Machine-learning estimates for possibly hypothetical materials (not calculations):

When amorphous Al₀.₉P₀.₁O₀.₉₁N₀.₃₉/4H-SiC is calculated with ML-r2SCAN with hybrid band edges (remark: a learned potential made the glass; this method failed a lab check), the conduction band discontinuity (barrier for electrons) is 0.92 eV.

We ran ML-r2SCAN+rVV10 on amorphous Ta82Ti11Ba7 oxide (remark: a learned potential made the glass) and found that its Young's modulus (Y) is 88 GPa.

When the TiSi₂(010) [Fddd]/AlTaO₄(001) [Pbcn] interface is calculated with ML-r2SCAN+rVV10 (remark: this method failed a lab check), the W_sep is 1.38 J/m2.

We ran ML-r2SCAN+rVV10 on PdSe₂ monolayer contacted by Ir(110) and found that its unrelaxed W_sep is 3.27 J/m2.